At the ML-r²SCAN level, Ba2Ag2Zn15 (Pm) shows a plasma frequency of 3.9 eV.
At the ML-r2SCAN+rVV10 level, monolayer GaS on Ag(100) shows a unrelaxed work of separation of 0.5 J/m².
According to ML-r²SCAN, ordered Ti0.75Zr0.25O2 (#121) has a formation energy of -3.4 eV/atom.
At the ML-r2SCAN+rVV10 level, amorphous Zn0.57Al0.36Si0.07O1.25 (remark: a learned potential made the glass) shows a Young's modulus of 103 GPa.